Estimated by a model fitted to DFT

## m-HfO2, Re on Hf's site next to Ti on Hf's site
surrogate HSE06 results
remark: shallow levels aren't counted
-2/-3 level, VBM-referenced: 5.28 eV

## 3C-SiC [F-43m], Pt on C's site next to interstitial F
estimated HSE06 results
remark: shallow levels aren't counted
0/-1 level relative to the VBM: 1.75 eV

## α-Al2O3, O interstitial beside a Cu_i interstitial
ML-HSE06 results
remark: shallow levels aren't counted
distance of the +2/+1 level below the conduction band: 5.55 eV